# A fitted model's guesses for known or invented materials (not first-principles results)

The (0001) surface of MnIrO3 [R-3] was studied in ML-r2SCAN meta-GGA, where its IP equals 3.92 eV.
Within ML-r2SCAN+rVV10, rhombohedral KErTe2 (0001) on a hexagonal Tb (0001) substrate (remark: this method failed a lab check) is found to have a work of separation W_sep of 0.27 J/m^2.